Machine-learning estimates for materials that may not exist (not calculations).

amorphous Sb57Ge21Se22 by ML-r²SCAN with HSE06's shift (remark: a learned potential made the glass; this method failed a lab check) -> estimated Tauc bandgap Eg 0.27 eV
Mo3Li4S5 [P-1], point defect S(i), in the growth that favours it most by ML-r²SCAN with HSE06 band edges (remark: further charges may be stable) -> formation energy (EF = Eg/2) 2.05 eV
TaSrCsSe4 [P21/m] by ML-HSE06 -> estimated bandgap 2.91 eV
Ag4TeSe [C2/c], (20-1) surface by ML-RPBE -> E_ads(C) from RPBE 4.76 eV
HgCu2GeS4 [I-42m], point defect Li(Hg) by ML-HSE06 (remark: further charges may be stable) -> (0/−1) CTL above the VBM 0.04 eV
C19H17BrO2 [P21], point defect Mg(C) by ML-r²SCAN with HSE06 band edges (remark: further charges may be stable) -> (0/−1) CTL above the VBM 3.24 eV
AlTa–amorphous Al2O3 interface, with 2 O/nm² at the interface by ML-r2SCAN (remark: a learned potential made the glass) -> ideal work of separation with unrelaxed surfaces 2.16 J/m2
Fe(110)/1L SnS contact by ML-r²SCAN+rVV10 -> work of separation without relaxation 3.09 J/m2
TaSc4N5 [Immm], (0 1 1) slab by ML-r2SCAN -> vacuum work function 2.66 eV
BiY3S6 [P21/m], neutral point defect V(S), S-rich by ML-r²SCAN+rVV10 -> defect formation enthalpy ΔHf 2.53 eV
In0.5Al0.5As0.125P0.875/In0.625Al0.375P on GaAs(001) by ML-HSE06+SOC (remark: this method failed a lab check) -> conduction-band edge of In0.625Al0.375P above that of In0.5Al0.5As0.125P0.875 0.10 eV
Ti with P in solid solution (750 K) by ML-r2SCAN -> grain boundary segregation free energy -0.66 eV
Ac2Sr2O5 [Cmce] by ML-HSE06 -> formation energy -3.08 eV atom⁻¹
Y3O2Se2 [C2/m] by ML-r2SCAN -> formation energy -2.95 eV atom⁻¹
amorphous SiO2/HfO2 with an oxide layer of 50% Cs and 50% Na by ML-r2SCAN (remark: a learned potential made the glass; this method failed a lab check; the HfO2 is largely crystalline) -> threshold-voltage change (ΔVTH) -2.055 V
Im-3m Nb(110) on Cmcm BaPdS2(110) by ML-r²SCAN+rVV10 (remark: this method failed a lab check) -> work of separation 2.87 J/m2
Tl2PdS [Cmcm] by ML-HSE06 -> estimated bandgap 0.00 eV
glassy Al0.81Ga0.19O1.5 by ML-r2SCAN (remark: a learned potential made the glass) -> ε(0) 9.1
Nb3Li2O3 [C2/m] by ML-r2SCAN -> estimated bandgap 0.00 eV
GdSi2/BP(001) by ML-r²SCAN with HSE06 band edges (remark: this method failed a lab check; 4f levels left out) -> n-SBH 1.09 eV
WIn2N2 [P-3m1] by ML-r2SCAN -> electrical resistivity at 300 K 16.8 μΩ cm
PtZn–amorphous ZrO2 interface by ML-r2SCAN (remark: a learned potential made the glass) -> ideal work of separation with unrelaxed surfaces 1.41 J/m2
Os2GdB2 [Fddd] by ML-PBEsol -> electrical resistivity at 300 K 61 μΩ cm
lithium perrhenate [P-1] by ML-r²SCANh (remark: without LO-TO splitting) -> highest Γ-point phonon frequency 1041 cm^-1
K4Ti3S14 [P42/mmc] by ML-r2SCAN -> effective mass (holes) 1.35 m_e
lithium zinc nitride [P63/mmc], point defect Fe(i) by an ML model of the study of a defect (r²SCAN, against HSE06's band edges) (remark: further charges may be stable) -> defect formation enthalpy at mid-gap EF under the growth conditions most favourable to the defect 3.79 eV
scandium [Im-3m], Si as a dilute alloying solute by ML-r2SCAN -> enthalpy of solution from the pure element -1.39 eV
Rh4GaV2Ti [Pma2] by ML-r2SCAN -> estimated bandgap 0.00 eV
YCrAs3 [Pbcm], (100) surface by ML-r²SCAN+rVV10 -> specific surface energy 1.17 J/m2
monolayer WS2 on Mo(100) by ML-r²SCAN+rVV10 with HSE06 band edges (remark: this method failed a lab check) -> n-SBH 0.70 eV
SnTa7O [I-4m2], (0 0 1) slab by ML-r2SCAN -> E_ads of H2O (r2SCAN) -0.86 eV
CaMg2MnS4 [I4/mmm] by ML-r2SCAN -> directionally averaged lattice thermal conductivity κl at room temperature for a monoisotopic composition (Peierls–Boltzmann equation, r2SCAN) 3.6 W m⁻¹ K⁻¹